Estimates, from a fitted model

Columns: ML-estimated band gap [eV]; ML-estimated heat of formation [eV/at.]; ML-estimated thermal expansion coefficient α [10⁻⁶ K⁻¹]; ML-estimated Debye temperature [K]
Sc₂GeSe₅, 1.2 -1.3 12.0 251
Ga2Ge0.5OSi0.5, 1.4 -1.0 9.8 357
PrH₆C₅O₇, 4.8 -1.1 20.6 326
ZrNa₂SeO₆, 3.8 -2.2 14.0 544
Cr₂Cs₂As₂S₉, 1.4 -0.74 20.9 195
Cd0.06In0.94Te0.1As0.9, 0.53 -0.28 6.0 227
Al₅Cd₄CsSe₁₂, 2.7 -1.0 9.7 200
CoGa₁.₈₅Al₀.₁₅S₄, 2.1 -0.9 10.5 303
La₁.₉Fe₀.₁O₃, 3.7 -3.6 10.0 369
Mg₂BaAs₂, 1.5 -1.1 13.3 318
K2CaV4O12, 2.9 -2.5 12.0 353
NdTb₄SbS₉, 1.9 -2.0 13.0 281
Cs₀.₃K₀.₇N₃H₈, 4.0 -0.28 26.5 330
Ga₂Ti₃Li₂O₁₀, 3.7 -2.8 10.6 603
SrTa₀.₉Nb₀.₁O₂N, 2.2 -2.6 8.8 466
BiMn₀.₈V₁.₂O₅ (space group Pbam), 1.6 -2.1 9.4 320
Li₁.₀₉Ag₀.₉₁ZnSnSe₄, 1.5 -0.68 8.8 215
K₀.₇Na₀.₃InTe₂O₆, 4.0 -1.5 18.5 271
GeP₂S₆ (space group R3), 2.7 -0.33 18.6 208
NiCd₃Sr₆Te₃Se₁₉, 1.4 -1.0 16.0 195
InZnLaSe₄, 2.1 -1.3 11.5 215
BiKTeO, 1.0 -1.0 23.7 162
K₀.₀₂Na₁.₉₈CO₃ (space group C2/m), 6.2 -2.0 27.3 448
ZrS₀.₇Se₁.₃, 1.3 -1.6 13.5 233
Co₀.₉Pd₀.₁Cl₂, 3.2 -1.0 20.4 202
Sr₀.₀₃Pb₀.₉₇Se, 0.27 -0.54 19.6 167
Zr0.75Hf0.25Pt2Se6 (space group C2/m), 0.9 -0.72 11.5 199
Zr₀.₉₅Ti₀.₀₅S₂, 1.6 -1.8 13.8 278
Cs₀.₉K₀.₁Ag₃S₂, 1.3 -0.52 28.1 163
La₃Nb₀.₀₃Sb₀.₉₇O₇, 4.3 -3.2 9.9 423
Na2TbInGeSe6, 2.3 -1.1 13.6 189
Rb₁.₉₄K₀.₀₆ReCl₆, 2.2 -1.6 33.3 157